At the ML-r2SCAN level, Pt2CaNa2O6 (C2/m) shows an effective mass of electrons of 1.71 m_0.
According to ML-r2SCAN, CsGaBP2O9H (P21/c) has an effective mass of electrons of 0.53 m_0.
At the ML-r2SCAN+rVV10 level, Cd2Sb3Br (C2/c) shows an effective mass of electrons of 0.252 m_0.
According to ML-r2SCAN, ordered Rb1.5Na0.5OsO4 (P1) has an effective mass of electrons of 14.3 m_0.
According to ML-r2SCAN, KMg4(PO4)3 (Pnnm) has an effective mass of electrons of 0.50 m_0.
According to ML-r2SCAN, NaYMgWO6 (P21) has an effective mass of electrons of 4.9 m_0.
According to ML-r2SCAN+U, Ni2HgFr3F9 (P-1) has an effective mass of electrons of 0.68 m_0.
At the ML-r2SCAN level, MgLi2SiTe4 (I-4) shows an effective mass of electrons of 0.68 m_0.
According to ML-r2SCAN, GdK2CsBr6 (C2/m) has an effective mass of electrons of 34 m_0.
According to ML-r2SCAN, without spin-orbit coupling, over all directions, CaAsPO6 (P-6c2) has an effective mass of electrons of 0.62 m_0.
At the ML-r2SCAN level, Ga24AgB7N32 (P43) shows an effective mass of electrons of 1.71 m_0.
At the ML-r2SCAN level, cubic elpasolite HoNaRb2F6 shows an effective mass of electrons of 0.51 m_0.
According to ML-r2SCAN+rVV10, BiPoI (P3m1) has an effective mass of electrons of 0.143 m_0.
At the ML-r2SCAN+rVV10 level, Pb3MgSeS3 (I-43m) shows an effective mass of electrons of 0.274 m_0.
At the ML-r2SCAN level, CoEuC4O4 (I-4) shows an effective mass of electrons of 2.9 m_0.
At the ML-r2SCAN level, ordered Cs0.5K0.5Se0.5S0.5 (P3m1) shows an effective mass of electrons of 0.46 m_0.